Estimates from a network trained on simulations for known or invented materials (not simulated directly)

* a-Si0.6K0.24Ti0.16O1.64: ML-r2SCAN+rVV10 (remark: a learned potential made the glass) modulus of elasticity in tension 45.8 GPa